These notes report only estimates from a machine-learned model of what the named methods would give, not calculations or measurements. Some random noise has been added.

The surrogate r2SCAN+rVV10 functional places the interfacial work of separation for TiSi-ended Mn5Si3-type Ti5Si3(0001) coated with Pt(111), with S at 0.43 monolayer coverage at the boundary (remark: this method has passed no lab check, and failed one on pairs that react) at about 1.76 J/m².
For the pairwise binding energy for a defect pair in BAs (F-43m) with the N-on-As substitution next to one Au atom in an interstitial position (remark: all defects neutral), the surrogate HSE06 value is about 3.13 eV.
For the nearest-neighbour configuration of an extra Zr atom between lattice sites and Au occupying one Ce site in CeO2, surrogate HSE06 gives the neutral-pair binding energy (positive when the pair is more stable than its separate neutral parts) as 5.6 eV.
We report the surrogate HSE06 neutral-pair binding energy (positive when the pair is more stable than its separate neutral parts) for an interstitial C atom immediately neighbouring substitutional Cr on the Zn site in zinc-blende ZnS as 4.25 eV.
When a single Zn3PV defect in silicon (remark: all defects neutral) is treated with surrogate HSE06, the cumulative binding energy is 7.0 eV.
Using surrogate HSE06, we find that the neutral binding energy (referenced to the two isolated neutral defects, positive if pairing is favoured) for interstitial Pd and the Li-on-Ge substitution side by side in Ge is 1.81 eV.
If you need the binding energy (separated minus paired, all defects neutral) for Br at a site normally held by Ge with P substituting for Ge as its nearest neighbour in SiGe, surrogate HSE06 gives 1.0 eV.
Surrogate r2SCAN predicts the segregation energy (energy change on moving the dopant from inside the semiconductor to its most stable interface site) for an interface between Zn and Si(111) containing an extra B atom between lattice sites (remark: an idealized interface) to be -2.25 eV.
The surrogate r2SCAN data give the interface segregation energy (lowest-energy interface site minus semiconductor bulk site) for interstitial Ag where EuSi2 meets Ge(110) (remark: an idealized interface) as -2.4 eV.
